Formula; Symmetry; Theory; Spin-splitting energy ΔE (VB) [meV]
K5AtCl4; C2/m; ML-r2SCAN + SOC; 0.00
Cs₂NaAgCl₄; R-3; ML-r2SCAN + SOC; 0.00